Machine-learning estimates, not calculations

TbMg(100) (Pm-3m)/MnAl(201) (P4/mmm) interface | ML-predicted r2SCAN+rVV10 | interface separation energy 2.8 J/m^2
MgWO4(110) (P2/c)/Na2Te(110) (Fm-3m) interface | ML-predicted r2SCAN+rVV10 | interface separation energy 1 J/m^2
InSb(110) (F-43m)/GaBO3(10-11) (R-3c) interface | ML-predicted r2SCAN+rVV10 | interface separation energy 0.4 J/m^2
F-43m GaSb(111)B on R-3m Ca2AsI(0001) | ML-predicted r2SCAN+rVV10 | interface separation energy 0.3 J/m^2
BaMoO3(110) (Pm-3m)/ZrO2(110) (Fm-3m) interface | ML-predicted r2SCAN+rVV10 (remark: this method failed a lab check: work of separation) | interface separation energy 2 J/m^2
I4/mmm Bi2O2Se(103) on Pm-3m KZnF3(110) | ML-predicted r2SCAN+rVV10 | interface separation energy 0.7 J/m^2
Bi(01-12) (R-3m)/PtSi(101) (Pnma) interface | ML-predicted r2SCAN+rVV10 | interface separation energy 1.5 J/m^2
Pnma HfSi(110) on Pm-3n W(100) | ML-predicted r2SCAN+rVV10 | interface separation energy 4.7 J/m^2